# A fitted model's guesses for known or invented materials (not calculations)

ML-HSE06 + SOC run on junction between Al₀.₆₂₅Ga₀.₃₇₅As and In₀.₃₇₅Ga₀.₆₂₅As₀.₄₃₇₅P₀.₅₆₂₅, pseudomorphic on GaAs(001) (remark: this method failed a lab check) finished: valence band offset (Al₀.₆₂₅Ga₀.₃₇₅As relative to In₀.₃₇₅Ga₀.₆₂₅As₀.₄₃₇₅P₀.₅₆₂₅) = -0.16 eV
ML-HSE06 + SOC run on junction between Hg₀.₀₆₂₅Zn₀.₉₃₇₅S₀.₃₇₅Te₀.₆₂₅ and In₀.₃₁₂₅Al₀.₆₈₇₅As₀.₉₃₇₅P₀.₀₆₂₅, pseudomorphic on InP(001) (remark: this method failed a lab check) finished: valence band offset (Hg₀.₀₆₂₅Zn₀.₉₃₇₅S₀.₃₇₅Te₀.₆₂₅ relative to In₀.₃₁₂₅Al₀.₆₈₇₅As₀.₉₃₇₅P₀.₀₆₂₅) = 0.03 eV
ML-HSE06 + SOC run on junction between Al₀.₇₅Ga₀.₂₅As₀.₂₅Sb₀.₇₅ and In₀.₈₁₂₅Al₀.₁₈₇₅As₀.₅Sb₀.₅, pseudomorphic on InP(110) (remark: this method failed a lab check) finished: valence band offset (Al₀.₇₅Ga₀.₂₅As₀.₂₅Sb₀.₇₅ relative to In₀.₈₁₂₅Al₀.₁₈₇₅As₀.₅Sb₀.₅) = -0.26 eV
ML-HSE06 + SOC run on junction between In₀.₁₂₅Al₀.₈₇₅N and Mg₀.₁₈₇₅Zn₀.₈₁₂₅O, pseudomorphic on ZnO(101̄0) (remark: this method failed a lab check) finished: valence band offset (In₀.₁₂₅Al₀.₈₇₅N relative to Mg₀.₁₈₇₅Zn₀.₈₁₂₅O) = -0.27 eV